Values estimated by a neural network for materials that may not exist (not simulated directly):

According to ML-r2SCAN, Zn2NdSi2 (I4/mmm) has a Debye temperature θ$_D$ of 320 K.
According to ML-r2SCAN, Ga$_3$CuPd$_4$Co$_2$ (P$\bar{4}$m2) has a Debye temperature θ$_D$ of 314 K.
According to ML-r2SCAN, RhNi$_4$Y (C2/m) has a Debye temperature θ$_D$ of 399 K.
According to ML-r2SCAN, CrCo$_2$Ge (I4/mmm) has a Debye temperature θ$_D$ of 497 K.
At the ML-r2SCAN level, Y2Pt2Si3 (Cmcm) shows a Debye temperature θ$_D$ of 383 K.
At the ML-r2SCAN level, La$_6$Nb$_6$Cu$_6$Te$_4$Pd$_9$ (I2$_1$3) shows a Debye temperature θ$_D$ of 249 K.
At the ML-r2SCAN level, Pd$_4$V$_6$Sr (R$\bar{3}$m) shows a Debye temperature θ$_D$ of 316 K.
At the ML-r2SCAN level, In$_3$Pd$_2$La$_2$ (C2/m) shows a Debye temperature θ$_D$ of 201 K.